Machine-learning estimates, not calculations

film of β-Ta2N(10-10) on CsCl-type PrCd(111) by surrogate r2SCAN+rVV10 -> interface separation energy 2.9 J/m2
scandium(0001)/cubic perovskite-type potassium magnesium fluoride (110) by surrogate r2SCAN+rVV10 (remark: this method failed a lab check: a work of adhesion's change between two substrates) -> work of interfacial separation per unit area 1.14 J/m2
film of monoclinic bismuth oxide (10-1) on tetragonal barium molybdate (112) by surrogate r2SCAN+rVV10 -> interface separation energy 0.44 J/m2
Fm-3m ThO2(111) on Pnma SrY2O4(001) by surrogate r2SCAN+rVV10 -> interface separation energy 1.06 J/m2
cerium(111)/fluorite-type calcium fluoride (110) by surrogate r2SCAN+rVV10 (remark: this method failed a lab check: a work of adhesion's change between two substrates) -> work of interfacial separation per unit area 0.95 J/m2
tantalum(110)/Ta-terminated tantalum nitride (10−11) (tungsten carbide type) by surrogate r2SCAN+rVV10 (remark: this method has passed no lab check, and failed one on pairs that react) -> work of interfacial separation per unit area 4.96 J/m2
magnesium(0001)/B-terminated aluminium diboride-type niobium diboride (0001) by surrogate r2SCAN+rVV10 (remark: this method has passed no lab check, and failed one on pairs that react) -> work of interfacial separation per unit area 3.06 J/m2
I4/mmm MoSi2(101) on P63/mmc Ru(0001) by surrogate r2SCAN+rVV10 -> interface separation energy 4.57 J/m2